Machine-learned estimates follow: all values approximate what the named method would give, and none is a calculation or measurement. Some random noise has been added.

If you need the neutral binding energy (referenced to the two isolated neutral defects, positive if pairing is favoured) for the first-neighbour pair formed by Na on the Ge sublattice and Cu at a site normally held by Si in SiGe, estimated HSE06 gives 1.95 eV.
Property: neutral complex binding energy; system: the Y_Si substitutional defect in the first coordination shell of the Cr_i defect in silicon; estimated HSE06 value: 2.5 eV.
When SiGe, ordered as zinc blende (the real alloy is random) containing the Be_Si substitutional defect and Li substituting for Si as nearest neighbours is treated with estimated HSE06, the defect binding energy (pair and separate parts all uncharged, positive means bound) is about 1.2 eV.
Within estimated HSE06, the binding energy (separated minus paired, all defects neutral) for a defect pair in SiGe, ordered as zinc blende (the real alloy is random) with As at a site normally held by Ge next to F on the Ge sublattice comes to 0.9 eV.
For an extra Cr atom between lattice sites bound to the Al3V complex in silicon, the estimated HSE06 trap binding energy (last interstitial only, all species neutral, positive if trapped) is 2.0 eV.
The value we adopt for the estimated HSE06 total binding energy of a monovacancy with one Ga and three Be substituted in its first shell in Ge (remark: all defects neutral) is 1.91 eV.
The estimated HSE06 functional places the binding energy (drop in energy from two distant neutral defects to one neutral pair) for an extra vanadium atom between lattice sites as a nearest neighbour of one Cr atom in an interstitial position in Ge (Fd-3m) at 2.1 eV.
Entry for the defect in Ge (Fd-3m) made by adding the Zr_i defect to a cluster of three Se substituted next to a vacancy: estimated HSE06 interstitial detachment energy (cost of moving the added interstitial far from the cluster, all species neutral) = about 2.57 eV.
